ML-r2SCAN gives the (001) facet of monoclinic SrLaPt2Au2 (C2/m, monoclinic) a WF of 2.84 eV. ML-r2SCAN predicts that the (121) facet of orthorhombic Ti2TaPt5 (Ibam, orthorhombic) has a WF of 4.64 eV. ML-r2SCAN gives the (110) facet of cubic Zr3Sn (Pm-3n, cubic) a WF of 3.70 eV. ML-r2SCAN predicts that the (010) surface of Ti3AuC (Cmcm) has a WF of 4.36 eV. ML-r2SCAN predicts that the (112) facet of tetragonal ThPt2Sn (I4/mmm, tetragonal) has a WF of 3.57 eV. ML-r2SCAN+rVV10 predicts that the (11-23) surface of Ca2Pd3Au (R-3m) has a WF of 3.59 eV. ML-r2SCAN gives the (110) surface of FeRh2 (P4/mmm) a WF of 4.81 eV. ML-PBEsol predicts that the (140) facet of orthorhombic Pd3AgGe (Amm2, orthorhombic) has a WF of 4.78 eV.